Estimates for ideal, clean interfaces

Formula	Theory	Remark	Work of separation [J/m²]
fcc Au(111) covered by WC-type ZrTe(11-20)	ML-r2SCAN+rVV10	-	1.83
RuAl(110) on ZrO2(−111) (baddeleyite structure)	ML-r2SCAN+rVV10	this method failed a lab check: a work of adhesion's change between two substrates	1.53
rhombohedral SmSI(0001) covered by orthorhombic Pd3Te2(010)	ML-r2SCAN+rVV10	this method failed a lab check: work of separation	0.32
rhombohedral SrNiF6(11-20) covered by orthorhombic InS(010)	ML-r2SCAN+rVV10	-	0.81
tetragonal Ta3B2(100) covered by trigonal PtSe2(0001)	ML-r2SCAN+rVV10	-	1.95
Pbcm CaNb2O4(010) on Fm-3m CaO(100)	ML-r2SCAN+rVV10	-	0.67
α-BiNbO4(010) covered by rhombohedral Zr3O(0001)	ML-r2SCAN+rVV10	this method failed a lab check: work of separation	2.14
rhombohedral B(10-11) covered by zinc-blende AlSb(111)B	ML-r2SCAN+rVV10	-	1.99
β-Mo2N(001) covered by tetragonal TiAl3(001)	ML-r2SCAN+rVV10	-	3.68
tetragonal BaNb7O9(001) covered by rock-salt GdSb(100)	ML-r2SCAN+rVV10	-	1.76
orthorhombic ZnGeN2(100) covered by tetragonal HfO2(101)	ML-r2SCAN+rVV10	-	1.83
rhombohedral KErS2(10-14) covered by cubic C(100)	ML-r2SCAN+rVV10	-	0.81
trigonal SrSb2O6(10-12) covered by cubic LaRu2(100)	ML-r2SCAN+rVV10	this method failed a lab check: work of separation	2.92
post-perovskite CaPtO3(010) covered by hexagonal LiO(10-10)	ML-r2SCAN+rVV10	-	2.24
tetragonal NiF2(110) covered by tetragonal W2B(101)	ML-r2SCAN+rVV10	this method failed a lab check: work of separation	1.4
Ti(0001) on CoSi2(110) (fluorite structure)	ML-r2SCAN+rVV10	this method has passed no lab check, and failed one on pairs that react	4.61
cubic GaP(110) covered by monoclinic HfSe3(001)	ML-r2SCAN+rVV10	-	0.37
orthorhombic antiperovskite Sr3SiO(001) covered by cubic Ge(111)	ML-r2SCAN+rVV10	-	1.61
hexagonal GaS(0001) covered by hexagonal CaIn2P2(0001)	ML-r2SCAN+rVV10	-	0.38
tetragonal TiAl3(001) covered by MAX-phase Ti2GaN(10-10)	ML-r2SCAN+rVV10	-	2.06
tetragonal ZrH2(101) covered by cubic LuRh2(111)	ML-r2SCAN+rVV10	-	3.07
cubic ScPt3(100) covered by antiperovskite Ti3AlN(110)	ML-r2SCAN+rVV10	-	5.07
Fm-3m La(110) on P-62m TaN(10-11)	ML-r2SCAN+rVV10	-	3
orthorhombic FeSe2(001) covered by TaN(10-10) (P-6m2)	ML-r2SCAN+rVV10	this method failed a lab check: work of separation	0.58